Machine-learning estimates, not calculations

Task: estimate the estimated HSE06 result for a Nb_{Hf}-Li_{i} pair in m-hafnium dioxide.
Answer: binding energy (positive if they attract) (Nb_Hf(-1) + Li_i(0) → Nb_Hf–Li_i(-1)) 0.37 eV

Q: What does estimated HSE06 give for a V_{Al}-Cu_{i} pair in alpha-aluminium oxide?
A: The binding energy (positive if they attract) (between neutral defects) is 11.5 eV.

Task: estimate the surrogate HSE06 result for Ba on Si's site next to interstitial N in 4H-SiC (P63mc) (remark: shallow levels aren't counted).
Answer: transition level below conduction band (-1/-2) 0.54 eV

Q: What does ML-estimated HSE06 give for Cd on Zr's site next to interstitial F in monoclinic ZrO2 (P21/c)?
A: The binding energy (positive if they attract) (Cd_Zr(0) + F_i(0) → Cd_Zr–F_i(0)) is 1.16 eV.